Surrogate-model predictions

We ran estimated DFT-HSE06 on Y on Hf's site next to interstitial O in HfO2 (space group Pca21) and found that its binding energy (positive if they attract) (Y_Hf(-1) + O_i(+2) → Y_Hf–O_i(+1)) is 0.73 eV.